Output of a DFT surrogate

ML-DFT (r2SCAN) gives Nb5TaFe4 (space group P4/mmm) a rms Fermi velocity of 3.56 ×10⁵ m/s.

ML-DFT (r2SCAN) predicts that B2 PrHg has a rms Fermi velocity of 4.61 ×10⁵ m/s.

ML-DFT (r2SCAN) gives BaCa₉SiAg₈ (space group Cmmm, #65) a rms Fermi velocity of 4.03 ×10⁵ m/s.

ML-DFT (r2SCAN) predicts that the Hf-Cu-Al compound HfCuAl₂ (space group P4/mmm, #123) has a rms Fermi velocity of 7.00 ×10⁵ m/s.

ML-r2SCAN+rVV10 predicts that barium copper sulfide (BaCu₃S₃) (space group Pm3̄n, #223) has a rms Fermi velocity of 4.14 ×10⁵ m/s.

ML-DFT (r2SCAN) predicts that the Ni-Zn-Ga compound Ni₂ZnGa (space group Fm3̄m, #225) has a rms Fermi velocity of 6.66 ×10⁵ m/s.

ML-DFT (r2SCAN) predicts that SPd₄Ag (space group Cmmm, #65) has a rms Fermi velocity of 4.17 ×10⁵ m/s.

ML-DFT (r2SCAN) gives the Sr-Ga-Al-Sc compound Sr₂Ga₃Al₄Sc (space group P4̄m2, #115) a rms Fermi velocity of 5.71 ×10⁵ m/s.

ML-DFT (r2SCAN) gives the Y-Ag compound Y₂Ag (space group Cmcm, #63) a rms Fermi velocity of 3.26 ×10⁵ m/s.

ML-DFT (r2SCAN) gives the Mg-Hf-Cu compound MgHf₂Cu₂ (space group P4/mbm, #127) a rms Fermi velocity of 3.08 ×10⁵ m/s.

ML-DFT (r2SCAN) gives ScZr4Se8 (space group P63/m) a rms Fermi velocity of 3.41 ×10⁵ m/s.

ML-DFT (r2SCAN) gives the In-Ni-Rh compound In₆NiRh₅ (space group Immm, #71) a rms Fermi velocity of 5.52 ×10⁵ m/s.